Neural-network predictions for possibly hypothetical materials:

Q: What does ML-DFT-HSE06 give for Li2Ca2BiSb (P-6m2)?
A: The estimated band-gap energy is 0.9 eV.

Q: What does ML-DFT-HSE06 give for Ru2TiGa (Fm-3m)?
A: The estimated band-gap energy is 0.0 eV.